# Estimates from a network trained on simulations for materials that may not exist

ML-r2SCAN run on BiRuS (P4/n), (001) surface, from the bulk band edges finished: E_vac − E_CBM = 4.05 eV
ML-HSE06 run on (10-14)-oriented AgLaTeSe surface (R-3m), from the bulk band edges finished: E_vac − E_CBM = 2.98 eV
ML-r2SCAN run on CaAl9HfO15(BO3) (P63/m), (10-10) surface, from the bulk band edges finished: E_vac − E_CBM = 2.15 eV
ML-r2SCAN+rVV10 run on (001)-oriented FeIn2Mg3As3O3 surface (P-1), from the bulk band edges finished: E_vac − E_CBM = 4.09 eV
ML-HSE06 run on (010)-oriented TiGeO4 surface (Cmmm), from the bulk band edges finished: E_vac − E_CBM = 5.90 eV
ML-HSE06 run on CuTi2O2(AsO4)2 (P21/c), (001) surface, from the bulk band edges finished: E_vac − E_CBM = 4.77 eV
ML-r2SCAN run on (013)-oriented Cu3AgF7 surface (P-1), from the bulk band edges finished: E_vac − E_CBM = 5.54 eV
ML-HSE06 run on (11-1)-oriented Co2Ra3O6 surface (C2/c), from the bulk band edges finished: E_vac − E_CBM = 1.52 eV
ML-HSE06 run on (001)-oriented MgGe2B12 surface (Pnma), from the bulk band edges finished: E_vac − E_CBM = 2.99 eV
ML-HSE06 run on Lu9Ta2Nb3O26 (P-1), (-111) surface, from the bulk band edges finished: E_vac − E_CBM = 2.89 eV
ML-HSE06 run on (001)-oriented C6H5K2AgO7 surface (P-1), from the bulk band edges finished: E_vac − E_CBM = 0.83 eV
ML-HSE06 run on La2ZnZrO6 (R-3m), (10-11) surface, from the bulk band edges finished: E_vac − E_CBM = 0.76 eV
ML-r2SCAN+rVV10 run on (100)-oriented Sn4Al4As7P surface (F-43m), from the bulk band edges finished: E_vac − E_CBM = 4.20 eV
ML-HSE06 run on MnSi4 (Cc), (010) surface, from the bulk band edges finished: E_vac − E_CBM = 3.98 eV
ML-HSE06 run on (101)-oriented Ga4InFrSe8 surface (P-42m), from the bulk band edges finished: E_vac − E_CBM = 3.96 eV
ML-HSE06 run on (11-1)-oriented W4Gd2O15 surface (P-1), from the bulk band edges finished: E_vac − E_CBM = 3.84 eV
ML-r2SCAN+rVV10 run on (100)-oriented AgCu2SiTe2Se2 surface (Fmm2), from the bulk band edges finished: E_vac − E_CBM = 4.82 eV
ML-r2SCAN+rVV10 run on (150)-oriented TaPb3F11 surface (Cmcm), from the bulk band edges finished: E_vac − E_CBM = 3.14 eV
ML-HSE06 run on (001)-oriented ZrCu3O4 surface (P-1), from the bulk band edges finished: E_vac − E_CBM = 3.92 eV
ML-HSE06 run on MgCo2O4 (P4122), (110) surface, from the bulk band edges finished: E_vac − E_CBM = 3.31 eV
ML-HSE06 run on (101)-oriented ScCu2O4 surface (I4_1/a), from the bulk band edges finished: E_vac − E_CBM = 5.20 eV
ML-HSE06 run on (001)-oriented AlOCl surface (Pmmn), from the bulk band edges finished: E_vac − E_CBM = 1.62 eV
ML-r2SCAN run on (010)-oriented Mg2Sc2O5 surface (Pnma), from the bulk band edges finished: E_vac − E_CBM = 1.27 eV
ML-HSE06 run on (210)-oriented BaBAlSe4 surface (Pna2_1), from the bulk band edges finished: E_vac − E_CBM = 2.60 eV